Machine-learning estimates, not calculations

ML-estimated r²SCAN+rVV10 run on Fm-3m Au(111) on P4/mbm Mo3B2(110) finished: interface separation energy = 3.66 J/m^2
ML-estimated r²SCAN+rVV10 run on NbPd3(112) (I4/mmm)/LaRhO3(110) (Pnma) (remark: this method failed a lab check: work of separation) finished: interface separation energy = 2.85 J/m^2
ML-estimated r²SCAN+rVV10 run on HoTl(110) (Pm-3m)/BaPd(111) (Cmcm) finished: interface separation energy = 1.61 J/m^2
ML-estimated r²SCAN+rVV10 run on LaRh(001) (Cmcm)/LaZn(110) (Pm-3m) finished: interface separation energy = 1.98 J/m^2
ML-estimated r²SCAN+rVV10 run on HfGe2(010) (Cmcm)/Bi2SiO5(110) (Cmc21) (remark: this method failed a lab check: work of separation) finished: interface separation energy = 1.79 J/m^2
ML-estimated r²SCAN+rVV10 run on I41/amd YSi2(001) on I4/mmm ZrH2(101) finished: interface separation energy = 2.17 J/m^2
ML-estimated r²SCAN+rVV10 run on Si(100) (Fd-3m)/Ga2AsP(001) (P-4m2) [zincblende (100)] finished: interface separation energy = 1.8 J/m^2
ML-estimated r²SCAN+rVV10 run on RbErS2(10-11) (R-3m)/SrMg2As2(0001) (P-3m1) finished: interface separation energy = 0.5 J/m^2
ML-estimated r²SCAN+rVV10 run on MoTe2(001) (P21/m)/InAs(110) (F-43m) (remark: this method failed a lab check: work of separation) finished: interface separation energy = 0.25 J/m^2
ML-estimated r²SCAN+rVV10 run on Im-3m Ta(110) on Im-3m Cs(100) finished: interface separation energy = 0.87 J/m^2
ML-estimated r²SCAN+rVV10 run on Pa-3 CuS2(100) on Cmcm YGe3(021) finished: interface separation energy = 1.14 J/m^2
ML-estimated r²SCAN+rVV10 run on Ge(111) (Fd-3m)/CdF2(111) (Fm-3m) finished: interface separation energy = 0.53 J/m^2
ML-estimated r²SCAN+rVV10 run on Fm-3m ThO2(111) on C2/m Y2Si2O7(110) finished: interface separation energy = 1.39 J/m^2
ML-estimated r²SCAN+rVV10 run on BaMoO3(111) (Pm-3m)/SnO2(101) (P42/mnm) (remark: this method failed a lab check: work of separation) finished: interface separation energy = 3.91 J/m^2
ML-estimated r²SCAN+rVV10 run on Ag(111) on top of Mo2C(111) (ζ-Fe2N type) (remark: this method has passed no lab check, and failed one on pairs that react) finished: work of interfacial separation per unit area = 2.33 J/m^2
ML-estimated r²SCAN+rVV10 run on Pnnm OsAs2(010) on Fm-3m CaS(100) finished: interface separation energy = 0.4 J/m^2
ML-estimated r²SCAN+rVV10 run on P63/mmc Mg(10-10) on P-3m1 MgO2H2(0001) (remark: this method failed a lab check: work of separation) finished: interface separation energy = 0.31 J/m^2
ML-estimated r²SCAN+rVV10 run on TaB(001) (Cmcm)/SrAu2O4(110) (I41/a) (remark: this method failed a lab check: work of separation) finished: interface separation energy = 5.09 J/m^2
ML-estimated r²SCAN+rVV10 run on LaBi(100) (Fm-3m)/K2UO4(001) (I4/mmm) (remark: this method failed a lab check: work of separation) finished: interface separation energy = 0.37 J/m^2
ML-estimated r²SCAN+rVV10 run on Y2BiO2(001) (I4/mmm)/TlBr(110) (Pm-3m) (remark: this method failed a lab check: work of separation) finished: interface separation energy = 1.43 J/m^2
ML-estimated r²SCAN+rVV10 run on RhTe(10-10) (P63/mmc)/ScAlO3(100) (Pnma) (remark: this method failed a lab check: work of separation) finished: interface separation energy = 0.41 J/m^2
ML-estimated r²SCAN+rVV10 run on NbRh3(100) (Pm-3m)/Ta2B(001) (I4/mcm) finished: interface separation energy = 5.41 J/m^2
ML-estimated r²SCAN+rVV10 run on P-4m2 CdZnTe2(100) [zincblende (110)] on Fd-3m La2Zr2O7(110) finished: interface separation energy = 0.42 J/m^2
ML-estimated r²SCAN+rVV10 run on Cs2S(001) (Pnma)/KHoS2(10-14) (R-3m) finished: interface separation energy = 0.43 J/m^2